A fitted model's guesses for possibly hypothetical materials (not first-principles results):

We ran ML-DFT (PBEsol) on BaNiCu (Pnma) and found that its enthalpy of formation is 0.07 eV atom⁻¹.
We ran ML-r2SCAN meta-GGA on Sr(BrO3)2·H2O (C2/c) and found that its enthalpy of formation is -0.79 eV atom⁻¹.
When Pd(SO3)2 (P4_2/m) is calculated with ML-HSE06+D3, the enthalpy of formation is -1.00 eV atom⁻¹.
We ran ML-r2SCAN meta-GGA on HoRhGe2 (Immm) and found that its enthalpy of formation is -0.90 eV atom⁻¹.